# A fitted model's guesses for materials that may not exist (not calculations)

With ML-r²SCAN+U and HSE06, we obtain for Mg3MnO12S3Ta4 [R3m, rhombohedral] an optical dielectric constant of 4.72.